Surrogate-model predictions

formula  space group  system  functional  remark  result
corundum (Al2O3)  -  W at a site normally held by Al in the first coordination shell of Te occupying one O site  ML-predicted HSE06  -  binding energy (positive if they attract) (Fermi level at mid-gap) 0.81 eV
4H-SiC  P63mc  F on C's site next to N on Si's site  ML-HSE06  -  fixed-charge binding energy for F_C(+1) + N_Si(0) → F_C–N_Si(+1) 2.67 eV
quartz (SiO2)  P3221  first-neighbour pair formed by the Cu_i defect and As on the Si sublattice  ML-estimated HSE06  shallow levels aren't counted  energy of the +1/0 transition above the valence band top 3.1 eV
diamond cubic Si  Fd-3m  complex of tellurium at a silicon site and an iron atom at an interstitial site  surrogate HSE06  -  binding energy with pair and constituents neutral 0.43 eV
tetragonal ZrO2  -  +5 state of Sb atom at an interstitial site  ML-r2SCAN  -  migration barrier 2.97 eV
2H-MoS2  P63/mmc  Ca on Mo's site next to O on S's site  ML-estimated HSE06  shallow levels aren't counted  position of the -1/-2 level above the VBM 0.65 eV
B4 ZnO  -  Ga_Zn-Li_i complex  ML-HSE06  -  E_B (neutral) -0.56 eV
WSe2  P63/mmc  Mo_int in the +3 charge state, bulk 2H  ML-estimated r2SCAN  -  diffusion barrier 1.57 eV
bixbyite In2O3  Ia-3  B on In's site next to Mg on In's site  ML-predicted HSE06  -  binding energy (positive if they attract) (Fermi level at the conduction band's bottom) 0.07 eV
m-HfO2  -  strontium atom occupying a hafnium site next to an extra, interstitial chromium atom  ML-HSE06  -  binding energy of the pair in charge state +1 1.94 eV
β-Ga2O3  -  phosphorus on the gallium site beside lithium substituting for gallium  surrogate HSE06  -  binding energy of the 0 complex 1.93 eV
alpha-quartz GeO2  -  Y on the Ge sublattice adjacent to the Cl-on-O substitution  ML-predicted HSE06  -  binding energy (positive if they attract) (Cl_O(+1) + Y_Ge(0) → Cl_O–Y_Ge(+1)) 1.02 eV
TiO2  -  Al(i), q = +1, anatase  ML-estimated r2SCAN  -  migration barrier 1.33 eV
hafnon, HfSiO4  -  nearest-neighbour configuration of Al occupying one Hf site and substitutional Mg on the Hf site  ML-estimated HSE06  -  fixed-charge binding energy for Al_Hf(-1) + Mg_Hf(0) → Al_Hf–Mg_Hf(-1) 0.88 eV
zinc-blende ZnTe  -  interstitial carbon beside molybdenum substituting for zinc  ML-HSE06  -  association energy for Mo_Zn(+1) + C_i(0) → Mo_Zn–C_i(+1) 0.52 eV
ZnSe  F-43m  Te migration by the vacancy mechanism, zinc-blende, on Se's site, paired with a vacancy of Se, charge 0  ML-predicted r2SCAN  -  activation energy for migration 2.35 eV